Machine-learning estimates, not calculations

the LaPO<sub>4</sub>(010)–Au(001) interface was studied in ML-estimated r2SCAN+rVV10 (remark: this method failed a lab check: a work of adhesion's change between two substrates), where its ideal work of separation (W<sub>sep</sub>) equals 0.6 J/m^2.
the hexagonal TaSi<sub>2</sub>(0001)/cubic LaH<sub>2</sub>(111) interface was studied in ML-estimated r2SCAN+rVV10, where its separation work equals 2.3 J/m^2.
the bcc W(110)/hexagonal TlInS<sub>2</sub>(0001) interface was studied in ML-estimated r2SCAN+rVV10 (remark: this method failed a lab check: work of separation), where its separation work equals 0.8 J/m^2.
Within ML-estimated r2SCAN+rVV10, P6/mmm YCu5(0001) on P4/mmm CuAu(101) is found to have a separation work of 3.1 J/m^2.
Within ML-estimated r2SCAN+rVV10, the cubic HfRu(110)/α-MoGe<sub>2</sub>(001) interface is found to have a separation work of 3.8 J/m^2.
the orthorhombic IrSi(011)/tetragonal BaAu<sub>2</sub>O<sub>4</sub>(101) interface was studied in ML-estimated r2SCAN+rVV10 (remark: this method failed a lab check: work of separation), where its separation work equals 2.2 J/m^2.
Within ML-estimated r2SCAN+rVV10, I4/mmm TiAl3(001) on R-3m HgIn(10-14) is found to have a separation work of 2.1 J/m^2.
the tetragonal Cs<sub>2</sub>HgO<sub>2</sub>(110)/hexagonal PbI<sub>2</sub>(0001) interface was studied in ML-estimated r2SCAN+rVV10, where its separation work equals 0.2 J/m^2.
Within ML-estimated r2SCAN+rVV10, Fm-3m Ni(110) on Pca21 PtGeSe(100) (remark: this method failed a lab check: work of separation) is found to have a separation work of 2.6 J/m^2.
the Mo<sub>2</sub>N(100)–Sr(111) interface was studied in ML-estimated r2SCAN+rVV10 (remark: this method has passed no lab check, and failed one on pairs that react), where its ideal work of separation (W<sub>sep</sub>) equals 1.8 J/m^2.
the Pb-terminated PbTiO<sub>3</sub>(100)–Mg(0001) interface was studied in ML-estimated r2SCAN+rVV10 (remark: this method failed a lab check: a work of adhesion's change between two substrates), where its ideal work of separation (W<sub>sep</sub>) equals 0.6 J/m^2.
the orthorhombic Rh<sub>2</sub>S<sub>3</sub>(100)/cubic CdSe(100) interface was studied in ML-estimated r2SCAN+rVV10, where its separation work equals 1 J/m^2.
Within ML-estimated r2SCAN+rVV10, the LaPO<sub>4</sub>(001)–RuAl(110) interface (remark: this method failed a lab check: a work of adhesion's change between two substrates) is found to have an ideal work of separation (W<sub>sep</sub>) of 0.9 J/m^2.
Within ML-estimated r2SCAN+rVV10, Pm-3m YPd3(100) on P4/mmm Ba2Nb5O9(001) is found to have a separation work of 2.5 J/m^2.
the cubic TiN(100)/rhombohedral In<sub>6</sub>WO<sub>12</sub>(0001) interface was studied in ML-estimated r2SCAN+rVV10 (remark: this method failed a lab check: work of separation), where its separation work equals 1.7 J/m^2.
the hexagonal Hf(10-10)/tetragonal ZnF<sub>2</sub>(110) interface was studied in ML-estimated r2SCAN+rVV10 (remark: this method failed a lab check: work of separation), where its separation work equals 2.9 J/m^2.